Estimates for ideal, clean interfaces

## film of cubic TiRu (110) on cubic PbSe (100)
ML-r²SCAN+rVV10 results
remark: this method failed a lab check: work of separation
work of separation: 2.29 J/m²

## Pm-3n Nb3Au(100) on Fm-3m BaO(100)
ML-r²SCAN+rVV10 results
remark: this method failed a lab check: work of separation
work of separation: 1.57 J/m²

## film of hexagonal Hf (0001) on rhombohedral perovskite CsGeI3 (11-20)
ML-r²SCAN+rVV10 results
remark: this method failed a lab check: work of separation
work of separation: 1.82 J/m²

## Ti (0001) bonded to Mg-terminated aluminium diboride-structured MgB2 (0001)
ML-r²SCAN+rVV10 results
remark: this method has passed no lab check, and failed one on pairs that react
work of separation: 2.72 J/m²

## film of A15 Nb3Au (111) on cubic Fe (111)
ML-r²SCAN+rVV10 results
work of separation: 5.47 J/m²

## film of hexagonal Pd2Ge (11-21) on L12-ordered CuAu3 (111)
ML-r²SCAN+rVV10 results
work of separation: 2.41 J/m²

## film of orthorhombic LaYO3 (100) on 3R-CuCrO2 (1-102)
ML-r²SCAN+rVV10 results
work of separation: 1.82 J/m²

## Fm-3m ZrB12(100) on P4/nmm Ta2Se(001)
ML-r²SCAN+rVV10 results
work of separation: 0.64 J/m²

## P63/mmc ZrNi3(10-10) on P63mc BeO(10-10)
ML-r²SCAN+rVV10 results
remark: this method failed a lab check: work of separation
work of separation: 2.03 J/m²

## film of cubic RuAl (111) on cubic NaBr (100)
ML-r²SCAN+rVV10 results
remark: this method failed a lab check: work of separation
work of separation: 0.73 J/m²

## film of hexagonal PdTe (10-10) on orthorhombic Fe3Al2Si4 (010)
ML-r²SCAN+rVV10 results
work of separation: 2.42 J/m²

## film of cubic LaPb3 (100) on face-centered cubic Ac (111)
ML-r²SCAN+rVV10 results
work of separation: 1.81 J/m²